ML estimates for materials that may not exist (not calculations).

We ran ML-HSE06 with spin–orbit coupling on the In<sub>0.875</sub>Ga<sub>0.125</sub>As/GaAs<sub>0.875</sub>Sb<sub>0.125</sub> heterojunction, (001) orientation, at the in-plane lattice constant of GaAs (remark: this method failed a lab check) and found that its band offset CBM(GaAs<sub>0.875</sub>Sb<sub>0.125</sub>) − CBM(In<sub>0.875</sub>Ga<sub>0.125</sub>As) is 0.5 eV.
We ran ML-HSE06 with spin–orbit coupling on the Al<sub>0.9375</sub>Ga<sub>0.0625</sub>Sb/In<sub>0.0625</sub>Al<sub>0.9375</sub>P heterojunction, (110) orientation, at the in-plane lattice constant of GaSb (remark: this method failed a lab check) and found that its band offset CBM(In<sub>0.0625</sub>Al<sub>0.9375</sub>P) − CBM(Al<sub>0.9375</sub>Ga<sub>0.0625</sub>Sb) is -0.9 eV.
When the Al<sub>0.4375</sub>Ga<sub>0.5625</sub>P<sub>0.3125</sub>Sb<sub>0.6875</sub>/GaAs<sub>0.0625</sub>Sb<sub>0.9375</sub> heterojunction, (001) orientation, at the in-plane lattice constant of MgSe is calculated with ML-HSE06 with spin–orbit coupling (remark: this method failed a lab check), the band offset CBM(GaAs<sub>0.0625</sub>Sb<sub>0.9375</sub>) − CBM(Al<sub>0.4375</sub>Ga<sub>0.5625</sub>P<sub>0.3125</sub>Sb<sub>0.6875</sub>) is -0.1 eV.
When the AlSb/InP heterojunction, (110) orientation, at the in-plane lattice constant of InP is calculated with ML-HSE06 with spin–orbit coupling (remark: this method failed a lab check), the band offset CBM(InP) − CBM(AlSb) is -0.4 eV.
We ran ML-HSE06 with spin–orbit coupling on the In<sub>0.375</sub>Ga<sub>0.625</sub>As<sub>0.8125</sub>Sb<sub>0.1875</sub>/Al<sub>0.5</sub>Ga<sub>0.5</sub>As<sub>0.25</sub>Sb<sub>0.75</sub> heterojunction, (001) orientation, at the in-plane lattice constant of In<sub>0.25</sub>Al<sub>0.75</sub>As (remark: this method failed a lab check) and found that its band offset CBM(Al<sub>0.5</sub>Ga<sub>0.5</sub>As<sub>0.25</sub>Sb<sub>0.75</sub>) − CBM(In<sub>0.375</sub>Ga<sub>0.625</sub>As<sub>0.8125</sub>Sb<sub>0.1875</sub>) is 0.7 eV.
We ran ML-HSE06 with spin–orbit coupling on In0.3125Ga0.6875P/Ge on Ge(110) (remark: this method failed a lab check) and found that its band offset CBM(Ge) − CBM(In<sub>0.3125</sub>Ga<sub>0.6875</sub>P) is -0.3 eV.
We ran ML-HSE06 with spin–orbit coupling on the In<sub>0.25</sub>Al<sub>0.75</sub>As/ZnS<sub>0.4375</sub>Te<sub>0.5625</sub> heterojunction, (001) orientation, at the in-plane lattice constant of In<sub>0.25</sub>Al<sub>0.75</sub>P (remark: this method failed a lab check) and found that its band offset CBM(ZnS<sub>0.4375</sub>Te<sub>0.5625</sub>) − CBM(In<sub>0.25</sub>Al<sub>0.75</sub>As) is 0.3 eV.
We ran ML-HSE06 with spin–orbit coupling on Zn0.5Cd0.5Te/MgS0.3125Te0.6875 on InSb(001) (remark: this method failed a lab check) and found that its band offset CBM(MgS<sub>0.3125</sub>Te<sub>0.6875</sub>) − CBM(Zn<sub>0.5</sub>Cd<sub>0.5</sub>Te) is 0.5 eV.
We ran ML-HSE06 with spin–orbit coupling on the CdTe/Cd<sub>0.75</sub>Mg<sub>0.25</sub>Te heterojunction, (110) orientation, at the in-plane lattice constant of CdTe (remark: this method failed a lab check) and found that its band offset CBM(Cd<sub>0.75</sub>Mg<sub>0.25</sub>Te) − CBM(CdTe) is 0.2 eV.
We ran ML-HSE06 with spin–orbit coupling on the Zn<sub>0.5</sub>Cd<sub>0.5</sub>Se/InP heterojunction, (001) orientation, at the in-plane lattice constant of InP (remark: this method failed a lab check) and found that its band offset CBM(InP) − CBM(Zn<sub>0.5</sub>Cd<sub>0.5</sub>Se) is 0.0 eV.
We ran ML-HSE06 with spin–orbit coupling on the AlAs<sub>0.75</sub>Sb<sub>0.25</sub>/Zn<sub>0.5625</sub>Cd<sub>0.3125</sub>Mg<sub>0.125</sub>Se heterojunction, (001) orientation, at the in-plane lattice constant of In<sub>0.25</sub>Al<sub>0.75</sub>As (remark: this method failed a lab check) and found that its band offset CBM(Zn<sub>0.5625</sub>Cd<sub>0.3125</sub>Mg<sub>0.125</sub>Se) − CBM(AlAs<sub>0.75</sub>Sb<sub>0.25</sub>) is -0.5 eV.
When InAs0.75P0.25/In0.25Al0.75As0.25Sb0.75 on InP(001) is calculated with ML-HSE06 with spin–orbit coupling (remark: this method failed a lab check), the band offset CBM(In<sub>0.25</sub>Al<sub>0.75</sub>As<sub>0.25</sub>Sb<sub>0.75</sub>) − CBM(InAs<sub>0.75</sub>P<sub>0.25</sub>) is 1.0 eV.
When InAs/In0.4375Ga0.5625As0.875P0.125 on InP(001) is calculated with ML-HSE06 with spin–orbit coupling (remark: this method failed a lab check), the band offset CBM(In<sub>0.4375</sub>Ga<sub>0.5625</sub>As<sub>0.875</sub>P<sub>0.125</sub>) − CBM(InAs) is 0.2 eV.
We ran ML-HSE06 with spin–orbit coupling on InAs/In0.0625Al0.875Ga0.0625Sb on GaSb(001) (remark: this method failed a lab check) and found that its band offset CBM(In<sub>0.0625</sub>Al<sub>0.875</sub>Ga<sub>0.0625</sub>Sb) − CBM(InAs) is 1.4 eV.
We ran ML-HSE06 with spin–orbit coupling on the Hg<sub>0.6875</sub>Zn<sub>0.3125</sub>S<sub>0.6875</sub>Te<sub>0.3125</sub>/In<sub>0.125</sub>Al<sub>0.625</sub>Ga<sub>0.25</sub>Sb heterojunction, (001) orientation, at the in-plane lattice constant of ZnTe (remark: this method failed a lab check) and found that its band offset CBM(In<sub>0.125</sub>Al<sub>0.625</sub>Ga<sub>0.25</sub>Sb) − CBM(Hg<sub>0.6875</sub>Zn<sub>0.3125</sub>S<sub>0.6875</sub>Te<sub>0.3125</sub>) is 1.4 eV.
We ran ML-HSE06 with spin–orbit coupling on the CdSe<sub>0.375</sub>Te<sub>0.625</sub>/Zn<sub>0.1875</sub>Cd<sub>0.8125</sub>Te heterojunction, (001) orientation, at the in-plane lattice constant of CdTe (remark: this method failed a lab check) and found that its band offset CBM(Zn<sub>0.1875</sub>Cd<sub>0.8125</sub>Te) − CBM(CdSe<sub>0.375</sub>Te<sub>0.625</sub>) is 0.4 eV.
When the GaAs/In<sub>0.75</sub>Al<sub>0.25</sub>As<sub>0.5</sub>P<sub>0.5</sub> heterojunction, (001) orientation, at the in-plane lattice constant of GaP is calculated with ML-HSE06 with spin–orbit coupling (remark: this method failed a lab check), the band offset CBM(In<sub>0.75</sub>Al<sub>0.25</sub>As<sub>0.5</sub>P<sub>0.5</sub>) − CBM(GaAs) is -0.3 eV.
When Al0.125Ga0.875N/In0.3125Al0.1875Ga0.5N on Al0.35Ga0.65N(0001) is calculated with ML-HSE06 with spin–orbit coupling (remark: this method failed a lab check), the band offset CBM(In<sub>0.3125</sub>Al<sub>0.1875</sub>Ga<sub>0.5</sub>N) − CBM(Al<sub>0.125</sub>Ga<sub>0.875</sub>N) is -0.8 eV.
We ran ML-HSE06 with spin–orbit coupling on the Si<sub>0.09375</sub>Ge<sub>0.90625</sub>/Si<sub>0.40625</sub>Ge<sub>0.53125</sub>Sn<sub>0.0625</sub> heterojunction, (110) orientation, at the in-plane lattice constant of GaAs<sub>0.8125</sub>Sb<sub>0.1875</sub> (remark: this method failed a lab check) and found that its band offset CBM(Si<sub>0.40625</sub>Ge<sub>0.53125</sub>Sn<sub>0.0625</sub>) − CBM(Si<sub>0.09375</sub>Ge<sub>0.90625</sub>) is 0.0 eV.
We ran ML-HSE06 with spin–orbit coupling on the AlAs/AlAs<sub>0.75</sub>Sb<sub>0.25</sub> heterojunction, (001) orientation, at the in-plane lattice constant of GaAs (remark: this method failed a lab check) and found that its band offset CBM(AlAs<sub>0.75</sub>Sb<sub>0.25</sub>) − CBM(AlAs) is -0.1 eV.
When the In<sub>0.4375</sub>Ga<sub>0.5625</sub>Sb/Cd<sub>0.8125</sub>Mg<sub>0.1875</sub>Se heterojunction, (001) orientation, at the in-plane lattice constant of AlSb is calculated with ML-HSE06 with spin–orbit coupling (remark: this method failed a lab check), the band offset CBM(Cd<sub>0.8125</sub>Mg<sub>0.1875</sub>Se) − CBM(In<sub>0.4375</sub>Ga<sub>0.5625</sub>Sb) is -0.3 eV.
When the Al<sub>0.125</sub>Ga<sub>0.875</sub>As/Zn<sub>0.875</sub>Cd<sub>0.125</sub>S<sub>0.0625</sub>Se<sub>0.9375</sub> heterojunction, (110) orientation, at the in-plane lattice constant of GaAs is calculated with ML-HSE06 with spin–orbit coupling (remark: this method failed a lab check), the band offset CBM(Zn<sub>0.875</sub>Cd<sub>0.125</sub>S<sub>0.0625</sub>Se<sub>0.9375</sub>) − CBM(Al<sub>0.125</sub>Ga<sub>0.875</sub>As) is -0.1 eV.
We ran ML-HSE06 with spin–orbit coupling on the In<sub>0.375</sub>Ga<sub>0.625</sub>As/In<sub>0.5</sub>Ga<sub>0.5</sub>As<sub>0.1875</sub>P<sub>0.8125</sub> heterojunction, (001) orientation, at the in-plane lattice constant of GaAs (remark: this method failed a lab check) and found that its band offset CBM(In<sub>0.5</sub>Ga<sub>0.5</sub>As<sub>0.1875</sub>P<sub>0.8125</sub>) − CBM(In<sub>0.375</sub>Ga<sub>0.625</sub>As) is 0.4 eV.
When the In<sub>0.9375</sub>Ga<sub>0.0625</sub>As/GaAs<sub>0.125</sub>Sb<sub>0.875</sub> heterojunction, (001) orientation, at the in-plane lattice constant of GaAs<sub>0.6875</sub>Sb<sub>0.3125</sub> is calculated with ML-HSE06 with spin–orbit coupling (remark: this method failed a lab check), the band offset CBM(GaAs<sub>0.125</sub>Sb<sub>0.875</sub>) − CBM(In<sub>0.9375</sub>Ga<sub>0.0625</sub>As) is 0.9 eV.